# Machine-learning estimates for real and hypothetical materials

Cs₂HgSnTe₄ (space group I4̄2m) by ML-HSE → predicted band-gap energy 1.36 eV
Re₂NS₂I₁₁ (space group C2/c) by ML-HSE → predicted band-gap energy 1.44 eV
SrTlVO5 (space group R3) by ML-HSE → predicted band-gap energy 3.12 eV
W₂Se₃S (space group I4₁/amd) by ML-HSE → predicted band-gap energy 1.17 eV